Predictions of a model fitted to DFT for known or invented materials (not calculations).

Within ML-DFT-r2SCAN, La2HfO5 (space group Pnma) (remark: without LO-TO splitting) is found to have a top optical phonon of 732 cm-1.
P-3m1 Hf2N2S(01-11) on P63mc ZnO(11-20) was studied in ML-r²SCAN+rVV10 with HSE06 band edges, where its valence offset (film less substrate) equals 1.9 eV.
Within ML-DFT-r2SCAN, TaReRu(1 0 0) (space group Pmma) is found to have a surface energy of 2.7 J/m2.
Within ML-DFT-r2SCAN, Ba3Ga2Ni4 (space group C2/m) is found to have an estimated band gap of 0.0 eV.
Pb4CdSeS4 (space group I4/m) was studied in ML-DFT-r2SCAN, where its static permittivity equals 116.
Within ML-r²SCAN+rVV10, KSb3S3(11-20) (space group P63/m) is found to have a surface energy of 0.2 J/m2.
Within ML-DFT-r2SCAN, Ca2NdTaO6 (space group Pc) (temperature: 300) is found to have a mean lattice thermal conductivity with one isotope of each element at 300 K by the Boltzmann equation in r2SCAN of 1.8 W/(m K).
Within ML-DFT-r2SCAN, La2Ni4P3(1 1 4) (space group I-4m2) is found to have a work function of 3.5 eV.